Surrogate-model predictions

Compound  Method  Remark  Result
I-42d CuGaSe2(101) on Cmcm Sr2Ta2O7(010)  ML-r²SCAN+rVV10  -  ideal work of separation (W_sep) 0.36 J/m²
film of Al(111) on LiPd(10-10)  ML-r²SCAN+rVV10  -  ideal work of separation (W_sep) 3.35 J/m²
Li(110) on ZrSi(210)  ML-r²SCAN+rVV10  this method has passed no lab check, and failed one on pairs that react  separation work 1.67 J/m²
film of RuAs2(101) on CdO(100)  ML-r²SCAN+rVV10  -  ideal work of separation (W_sep) 1.11 J/m²
film of ZrNi3(10-11) on VB(111)  ML-r²SCAN+rVV10  -  ideal work of separation (W_sep) 4.6 J/m²
film of TaRu(101) on ZnSnSb2(110)  ML-r²SCAN+rVV10  this method failed a lab check: work of separation  ideal work of separation (W_sep) 2.3 J/m²
film of NiSb(10-10) on Ti2GaN(0001)  ML-r²SCAN+rVV10  -  ideal work of separation (W_sep) 3.14 J/m²
P63/mmc Ti3AlC2(0001) on Pm-3m ScPt(110)  ML-r²SCAN+rVV10  -  ideal work of separation (W_sep) 3.44 J/m²